According to ML-r²SCAN+rVV10, amorphous Si₇₃H₂₇ (2.124 g/cm3) (remark: a learned potential made the glass) has an E_form of 0.2 eV per atom.
According to ML-r²SCAN+U+rVV10, Cs₂UI₄Br₂ in P1̄, #2 has a predicted band gap of 1.5 eV.
According to ML-r²SCAN, amorphous Al₂O₃ with a CrFe overlayer (remark: a learned potential made the glass; this method failed a lab check) has a metal gate effective work function of 4.2 eV.
According to ML-HSE, LiAl₄VGa₂Rh in Cccm, #66 has a predicted band gap of 0.0 eV.
At the ML-HSE level, rhodium on the fluorine site in RhSbF₆ in Fm3̄m, #225 (remark: further charges may be stable) shows a (+1/0) donor level above the valence band of 0.8 eV.
At the ML model of a dielectric-dependent hybrid+SOC level, KTaO3/SrHf0.25Sn0.75O3 on BaTi0.75Ge0.25O3(001) (remark: this method failed a lab check) shows a conduction-band offset (SrHf₀.₂₅Sn₀.₇₅O₃ minus KTaO₃) of 1.3 eV.
At the ML-r²SCAN+rVV10 with HSE06 band edges level, LiZnN(110) covered by TiO₂(110) (P4₂/mnm) shows a valence-band offset (TiO₂ minus LiZnN) of -2.3 eV.
According to ML-r²SCAN, a neutral vacant oxygen site in FeInO₃ in R32, #155 (at the O-rich extreme) has a formation energy of 4.1 eV.